Estimated by a model fitted to DFT

Q: What does estimated r2SCAN+rVV10 give for the hexagonal Co(0001)/cubic Ca(110) interface?
A: The interface separation energy is 2.5 J/m².